Estimates for ideal, clean interfaces

Fm-3m Rh2P(110) on P63mc MgTe(11-20); ML-estimated r2SCAN+rVV10 (remark: this method failed a lab check: work of separation); interfacial work of separation: 1.09 J m-2
I4/mmm Pt2Si(101) on R32 Ni3S2(10-11); ML-estimated r2SCAN+rVV10; interfacial work of separation: 1.74 J m-2